A machine-learned model estimated all of the following values to approximate the stated functional; they are not calculations or measurements. Some random noise has been added.

The ML-predicted r2SCAN functional places the separation energy per unit area (after relaxation, impurity kept on the side that minimizes the energy) for the RuAl(110)/Sr-ended orthorhombic perovskite-type SrHfO3(101) junction incorporating F impurities at 9.0e14 cm⁻² (remark: not checked against measurements) at about 1.1 J/m².
Going by ML-predicted HSE06, the total vacancy-dopant binding energy for the vacancy-dopant cluster S2Bi2V in germanium (remark: all defects neutral) should be 7.5 eV.
The ML-predicted r2SCAN solute segregation energy (energy with the dopant at its preferred interface site less that with it in the semiconductor) for Bi at a site normally held by Ge at the boundary between Ge(110) and a film of ZrGe (remark: an idealized interface) is -1.45 eV.
Property: work of adhesion (energy per area to part the interface into relaxed surfaces, leaving the impurity where the energy is lower); system: a layer of Rh(111) on a substrate of LiGaO2(010) (β-NaFeO2 structure) with Cl at 1/2 monolayer coverage sandwiched between them (remark: this method failed a lab check: a work of adhesion's change between two substrates); ML-predicted r2SCAN+rVV10 value: about 0.42 J/m².
At the ML-predicted r2SCAN level, the relaxed work of separation for CoAl(110)/rhombohedral MoB2-type MoB2(10-14) with Cl impurities at 1.0e15 cm⁻² between film and substrate (remark: not checked against measurements) is about 0.6 J/m².
For reference, the ML-predicted r2SCAN+rVV10 work of separation after relaxation for Co(0001) on N-ended δ-MoN-type MoN(11-20) with an amount of H equivalent to 1/2 ML where the two meet (remark: this method has passed no lab check, and failed one on pairs that react) is 1.3 J/m2.
At the ML-predicted HSE06 level, the neutral binding energy (referenced to the two isolated neutral defects, positive if pairing is favoured) for the Ag-on-Ge substitution next to an interstitial W atom in Ge is about 1.5 eV.
With ML-predicted HSE06, the stepwise interstitial binding energy for interstitial W bound to a dopant-vacancy complex of composition SeV in germanium (remark: all defects neutral) is 2.6 eV.
The ML-predicted r2SCAN number for the work of separation (relaxed separated slabs minus the joined interface, per unit area, with the impurity on its preferred side) of Pt3Sn(111) in contact with V-ended VB2(0001) (aluminium diboride structure) across an interface containing N impurities at 9.0e14 cm⁻² (remark: not checked against measurements) is 1.6 J/m².
If ML-predicted r2SCAN is used for one Na atom in an interstitial position at the Si(001) face beneath a layer of CaGe (remark: an idealized interface), the resulting solute segregation energy (energy with the dopant at its preferred interface site less that with it in the semiconductor) is -0.9 eV.
The predicted segregation energy (minimum dopant energy over interface sites minus its energy within the semiconductor) for the CaGe/Ge(110) interface with Al at an interstitial site (remark: an idealized interface), using ML-predicted r2SCAN, is -1.3 eV.
With exchange and correlation described by ML-predicted HSE06, the binding energy (energy released when two neutral defects form a neutral pair) for the nearest-neighbour configuration of B at a site normally held by Si and a single N atom replacing Ge in SiGe, ordered as zinc blende (the real alloy is random) is 1.24 eV.
Using ML-predicted HSE06, we find that the binding energy (energy released when two neutral defects form a neutral pair) for P on the Zr sublattice with one Ni atom in an interstitial position as its nearest neighbour in monoclinic ZrO2 is 2.17 eV.
The short answer is that the ML-predicted HSE06 interstitial trapping energy for an extra Al atom between lattice sites trapped by the vacancy-centred In4V cluster in silicon (remark: all defects neutral) is 1.62 eV.
In the case of one B atom in an interstitial position at the junction of Y2C and Si(001) (remark: an idealized interface), the segregation energy per atom (most stable interface position minus a position inside the semiconductor) from ML-predicted r2SCAN is -4.3 eV.
ML-predicted HSE06 predicts the pair dissociation energy (energy needed to split the neutral pair into isolated neutral defects) for the nearest-neighbour pair of an interstitial Mo atom and a single Mn interstitial in In2O3 (Ia-3) to be about 1.38 eV.
ML-predicted HSE06 | the Cl-on-O substitution adjacent to Sb on the Zr sublattice in zircon, ZrSiO4 (remark: all defects neutral) | pair binding energy | 1.61 eV
In ML-predicted HSE06, the pair dissociation energy (energy needed to split the neutral pair into isolated neutral defects) associated with the nearest-neighbour pair of one W atom in an interstitial position and the H-on-As substitution in AlAs (F-43m) is 1.6 eV.
